Approximate values: calculated results with some random noise added.

As for interfacial O occupying As or P lattice sites in the In0.5Ga0.5P/GaAs(001) heterostructure (1.56×10¹⁴ per cm²), the segregation energy (from the interior of In0.5Ga0.5P) with approximate r2SCAN meta-GGA comes out at -0.02 eV.
Within approximate HSE06 hybrid DFT, the segregation energy (from the interior of Si) for Zn in place of Ge or Si at the interface of Si on Si0.75Ge0.25(001) (1.66×10¹⁴ per cm²) (remark: the alloy is an ordered stand-in) comes to about -0.31 eV.
The short answer is that the approximate r2SCAN meta-GGA segregation energy (from the interior of AlAs) for Se in place of As at the interface of AlAs on GaAs(001) (1.56×10¹⁴ per cm²) is 0.00 eV.
Within approximate r2SCAN meta-GGA, the segregation energy (from the interior of Si0.5Ge0.5) for the Si0.5Ge0.5/Ge(001) heterojunction with O incorporated interstitially at the interface (1.55×10¹⁴ per cm²) (remark: the alloy is an ordered stand-in) comes to about -0.02 eV.
Here the segregation energy (from the interior of In0.5Ga0.5As) for an interstitial hydrogen atom at the interface of In0.5Al0.5As grown on (001)-oriented In0.5Ga0.5As (1.44×10¹⁴ per cm²) is given by approximate r2SCAN meta-GGA as 0.03 eV.
The predicted segregation energy (from the interior of Si0.5Ge0.5) for N incorporated on Ge or Si sites at the boundary between the Si0.5Ge0.5 layer and the underlying Si(111) (1.95×10¹⁴ per cm²) (remark: another sort of site lies lower; the alloy is an ordered stand-in), using approximate HSE06 hybrid DFT, is about -0.39 eV.
What does approximate HSE06 hybrid DFT give for the segregation energy (from the interior of Si0.75Ge0.25) of Pb incorporated on Ge or Si sites at the boundary between the Si0.75Ge0.25 layer and the underlying Si(001) (1.69×10¹⁴ per cm²) (remark: the alloy is an ordered stand-in)? 0.06 eV.
The value we adopt for the approximate r2SCAN meta-GGA segregation energy (from the interior of Al0.25Ga0.75As) of interfacial Be occupying Al or Ga lattice sites in the Al0.25Ga0.75As/GaAs(001) heterostructure (0.78×10¹⁴ per cm²) is -0.09 eV.
With exchange and correlation described by approximate r2SCAN meta-GGA, the segregation energy (from the interior of GaAs) for S substituting for As at the Al0.5Ga0.5As/GaAs(001) heterointerface (0.78×10¹⁴ per cm²) is -0.18 eV.
Entry for Se in place of As at the interface of In0.5Al0.5As on In0.5Ga0.5As(001) (0.72×10¹⁴ per cm²): approximate r2SCAN meta-GGA segregation energy (from the interior of In0.5Al0.5As) = -0.15 eV.
Question: For Cl as an interstitial at the interface of Si0.75Ge0.25 on Si(001) (1.69×10¹⁴ per cm²) (remark: the alloy is an ordered stand-in), what is the segregation energy (from the interior of Si0.75Ge0.25) in approximate HSE06 hybrid DFT? Answer: about -0.04 eV.
Here the segregation energy (from the interior of Al0.5Ga0.5As) for interfacial Sn occupying Al or Ga lattice sites in the Al0.5Ga0.5As/GaAs(001) heterostructure (0.78×10¹⁴ per cm²) is given by approximate r2SCAN meta-GGA as about 0.01 eV.
At the approximate r2SCAN meta-GGA level, the segregation energy (from the interior of Si) for O as an interstitial at the interface of GaP on Si(001) (1.69×10¹⁴ per cm²) is about -0.20 eV.
Going by approximate r2SCAN meta-GGA, the segregation energy (from the interior of GaAs) for Bi substituting for As at the In0.25Ga0.75As/GaAs(001) heterointerface (0.78×10¹⁴ per cm²) should be 0.0 eV.
This section concerns the Si0.5Ge0.5/Si(110) heterojunction with Br incorporated interstitially at the interface (1.19×10¹⁴ per cm²) (remark: another sort of site lies lower; the alloy is an ordered stand-in), whose segregation energy (from the interior of Si) in approximate r2SCAN meta-GGA is -0.2 eV.
Note that the approximate r2SCAN meta-GGA segregation energy (from the interior of Al0.5Ga0.5As) for an interstitial hydrogen atom at the interface of Al0.5Ga0.5As grown on (001)-oriented GaAs (1.56×10¹⁴ per cm²) is 0.08 eV.
Density functional theory with approximate r2SCAN meta-GGA puts the segregation energy (from the interior of Si) for Tl in place of Ge or Si at the interface of Si0.5Ge0.5 on Si(001) (0.84×10¹⁴ per cm²) (remark: the alloy is an ordered stand-in) at about -0.2 eV.
Question: For Te in place of As or P at the interface of In0.5Ga0.5P on GaAs(001) (1.56×10¹⁴ per cm²), what is the segregation energy (from the interior of GaAs) in approximate r2SCAN meta-GGA? Answer: -0.03 eV.
